Rough figures, taken from calculations and perturbed at random

approximate HSE06 predicts that an oxygen–zirconium divacancy in monoclinic HfZrO$_{4}$ (space group Pc) (ordered alloy phase) (remark: the host may rearrange around v_O–v_Zr(0); v_Zr(0) can rearrange into a lower defect; the host may rearrange around v_Zr(0); v_Zr can rearrange into a lower defect) has a binding energy (positive if they attract) (between neutral defects) of 6.51 eV.

approximate HSE06 predicts that a F-on-O substitution complexed with a Hf-on-Ge substitution in alpha-quartz GeO$_{2}$ (space group P3$_{1}$21) has a binding energy (positive if they attract) (F_O(+1) + Hf_Ge(0) → F_O–Hf_Ge(+1)) of 0.36 eV.

approximate HSE06 predicts that a C-on-Si substitution complexed with a P-on-Si substitution in beta-Si$_{3}$N$_{4}$ (space group P6$_{3}$/m) has a binding energy (positive if they attract) (C_Si(-2) + P_Si(-1) → C_Si–P_Si(-3)) of 1.24 eV.

approximate HSE06 predicts that a S-on-O substitution complexed with the Hf vacancy in m-HfO$_{2}$ (remark: the host may rearrange around S_O–v_Hf(+4); S_O–v_Hf can rearrange into a lower defect; S_O(+8) may not be converged; v_Hf(+1) can rearrange into a lower defect; the host may rearrange around v_Hf(+1); a lower state of v_Hf(+1) may be missing) has a binding energy (positive if they attract) (Fermi level at the host's own trapped hole's level) of 5.39 eV.

approximate HSE06 predicts that C on S's site next to P on S's site in 2H-MoS2 (space group P63/mmc) (remark: C_S–P_S(-2) has its parts in two layers) has a transition level above valence band (-1/-2) of 0.79 eV.

approximate HSE06 gives a Si-on-Al substitution complexed with the O vacancy in sapphire (Al$_{2}$O$_{3}$) (remark: Si_Al–v_O can rearrange into a lower defect) a transition level above valence band (+3/+2) of 3.16 eV.

approximate HSE06 predicts that N at a substitutional site complexed with Te at a substitutional site in c-Si has a binding energy (positive if they attract) (N_Si(0) + Te_Si(+1) → N_Si–Te_Si(+1)) of 2.1 eV.

approximate HSE06 gives a Mg-on-Al substitution complexed with a Sc-on-Al substitution in wurtzite AlN (space group P6$_{3}$mc) a binding energy (positive if they attract) (Fermi level at the conduction band's bottom) of 0.46 eV.

approximate HSE06 predicts that a P-on-Si substitution complexed with a F interstitial defect in α-quartz SiO$_{2}$ (remark: P_Si–F_i(0) is lower with its parts further apart; the host may rearrange around P_Si–F_i(-2)) has a transition level above valence band (0/-2) of 6.09 eV.

approximate HSE06 predicts that Si on the C site complexed with a native C interstitial in 4H-SiC (space group P6$_{3}$mc) (remark: at or just beyond a band edge in HSE06) has a transition level below conduction band (0/-2) of 0.07 eV.

approximate r2SCAN gives diffusion of Ti-site Y via Ti vacancies in rutile TiO$_{2}$ (5- charge state) (remark: The guest and the vacancy have formal charges of one sign, so they may repel, and be kept together only by the definition) a migration barrier (along [0 0 1]) of 1.98 eV.

approximate HSE06 gives La diffusing interstitially in zinc-blende CdTe (3+ charge state) (remark: The lowest form's or the saddle's largest moves, in the smaller cell and then in HSE06, add up to over 0.8 Å, so HSE06's value is less sure) a migration barrier (in all three dimensions) of 0.97 eV.

approximate HSE06 predicts that C on Ga's site next to S on N's site in wurtzite GaN (space group P63mc) has a binding energy (positive if they attract) (C_Ga(+1) + S_N(+1) → C_Ga–S_N(+2)) of 0.26 eV.

approximate HSE06 predicts that a Hf-on-Zr substitution complexed with an Y-on-Zr substitution in monoclinic ZrO$_{2}$ (space group P2$_{1}$/c) (remark: the host may rearrange around Y_Zr(+1)) has a binding energy (positive if they attract) (Fermi level at the host's own trapped hole's level) of 0.12 eV.

approximate HSE06 predicts that a Li-on-Zn substitution complexed with the O vacancy in zincite (ZnO) (remark: Li_Zn probably holds its hole too weakly here) has a binding energy (positive if they attract) (Li_Zn(-1) + v_O(+2) → Li_Zn–v_O(+1)) of 0.99 eV.

approximate HSE06 predicts that the divacancy in cubic C (space group Fd$\bar{3}$m) has a binding energy (positive if they attract) (v_C(-1) + v_C(-1) → v_C–v_C(-2)) of 2.92 eV.

approximate HSE06 gives a Hf-on-Y substitution complexed with a Zr-on-Y substitution in bixbyite Y$_{2}$O$_{3}$ a binding energy (positive if they attract) (Hf_Y(0) + Zr_Y(-1) → Hf_Y–Zr_Y(-1)) of 0.16 eV.

approximate r2SCAN gives H diffusing interstitially in zinc-blende GaAs (1+ charge state) a migration barrier (in all three dimensions) of 0.63 eV.

approximate HSE06 gives Ge diffusing interstitially in zircon-type ZrSiO$_{4}$ (neutral charge state) a migration barrier (along [0 0 1]) of 0.22 eV.

approximate HSE06 predicts that C at a substitutional site complexed with Sb at a substitutional site in diamond-cubic Ge has a binding energy (positive if they attract) (between neutral defects) of -0.21 eV.

approximate HSE06 gives a Zr-on-In substitution complexed with a F interstitial defect in bixbyite In$_{2}$O$_{3}$ (remark: F_i can rearrange into a lower defect) a binding energy (positive if they attract) (Zr_In(+1) + F_i(-1) → Zr_In–F_i(0)) of 0.71 eV.

approximate HSE06 predicts that Li on Ga's site next to Ti on Ga's site in beta-Ga2O3 (space group C2/m) has a binding energy (positive if they attract) (Li_Ga(0) + Ti_Ga(+1) → Li_Ga–Ti_Ga(+1)) of 0.7 eV.

approximate HSE06 predicts that diffusion of Zn-site Ti via Zn vacancies in zinc-blende ZnSe (neutral charge state) has a migration barrier (in all three dimensions) of 1.58 eV.

approximate r2SCAN predicts that Mo diffusing interstitially in rhombohedral YOF (2+ charge state) (remark: In r2SCAN the search met a form with two or more host atoms on other elements' sites, 3.9 eV under the path's top; The program warned of excitonic_instability at the lowest form or on the highest hop, so an electronic state may not be the lowest) has a migration barrier (within the (0 0 1) plane) of 5.12 eV.

approximate HSE06 gives B diffusing interstitially in orthorhombic Si$_{2}$N$_{2}$O (3+ charge state) a migration barrier (along [0 0 1]) of 1.44 eV.